Within ML-HSE06 on a learned potential's paths, Br migration by the interstitial mechanism in K3LiBr4 (R-3c) (charge: -1, path: the easiest) is found to have a barrier height for migration of 0.06 eV.
Within ML-HSE06 on a learned potential's paths, O migration by the vacancy mechanism in ZnOs2O6 (P42/mnm) (charge: -2, path: the easiest) is found to have a barrier height for migration of 1.38 eV.
Mo migration by the vacancy mechanism in V2CrMo3 (P63/mcm) (path: the easiest) was studied in ML-r2SCAN on a learned potential's paths, where its barrier height for migration equals 1.56 eV.
Within ML-HSE06 on a learned potential's paths, O vacancy hopping in hexagonal perovskite Ba5Ta4O15 (ion charge: -2, path: the easiest) is found to have a barrier height for migration of 1.23 eV.